# Surrogate-model predictions for known or invented materials

crystal	space group	method	permittivity at 633 nm (ε1)
ScCu4Ga	F-43m	ML-r²SCAN	-18.7